Cu6Se2S (space group C2/m) by ML-GW (G0W0 from HSE06) -> predicted bandgap energy 0.56 eV
Sr2YSc10Ge3Te11 (space group P321) by ML-HSE -> predicted bandgap energy 0.00 eV
MnAlPa2O8 (space group P21) by ML-HSE -> predicted bandgap energy 2.82 eV
In3Sb5O12 (space group I-43m) by ML-evGW0 -> predicted bandgap energy 4.14 eV
SbAsS3 (space group P-1) by ML-HSE -> predicted bandgap energy 2.31 eV
TbTiVN4 (space group Pnma) by ML-DD-r2SCANH with spin-orbit coupling (remark: 4f levels left out) -> predicted bandgap energy 1.97 eV
H2MoO4 (space group P21/c) by ML-HSE -> predicted bandgap energy 4.84 eV
Ba8Zr3TiSe2Te14 (space group C2/m) by ML-HSE -> predicted bandgap energy 0.66 eV
HfSn(BO3)2 (space group R-3) by ML-G0W0 with spin-orbit coupling -> predicted bandgap energy 5.51 eV
KGa3(SO4)2(OH)6 (space group Pc) by ML-HSE -> predicted bandgap energy 6.41 eV
C2H8N4O3 (space group P21/c) by ML-HSE -> predicted bandgap energy 6.15 eV
InCl2 (space group Pnma) by ML-HSE -> predicted bandgap energy 3.47 eV
Rb2In4SnTe8 (space group C2) by ML-HSE -> predicted bandgap energy 1.81 eV
YAlF6 (space group R-3) by ML-DD-r2SCANH with spin-orbit coupling -> predicted bandgap energy 11.26 eV
In4SnSe2S6 (space group Cm) by ML-HSE -> predicted bandgap energy 1.26 eV
HfPd6Zn5 (space group P1) by ML-HSE -> predicted bandgap energy 0.00 eV
C5H10N2S5 (space group P-1) by ML-HSE -> predicted bandgap energy 3.26 eV
Rb2CeAg2Se4 (space group C2/m) by ML-HSE -> predicted bandgap energy 1.19 eV
Na2SrMg(PO4)2 (space group C2/c) by ML-HSE -> predicted bandgap energy 7.13 eV
Na3PaSe4 (space group Cmmm) by ML-HSE -> predicted bandgap energy 2.17 eV
Zn5Bi2Te4Se4 (space group P3m1) by ML-GW (G0W0 from r2SCAN) -> predicted bandgap energy 1.26 eV
Rb6PtSe2 (space group Immm) by ML-HSE -> predicted bandgap energy 2.60 eV
LiAuI4 (space group Pm) by ML-HSE -> predicted bandgap energy 0.96 eV
RhGeTaO6 (space group P42nm) by ML-HSE -> predicted bandgap energy 2.96 eV